{"compound": "cubic ScNiSb(100)/tetragonal CuInSe2(110) heterojunction", "method": "ML-r2SCAN+rVV10 with HSE06 band edges", "valence band offset ΔE_v (positive if lower in CuInSe2) [eV]": 0.80}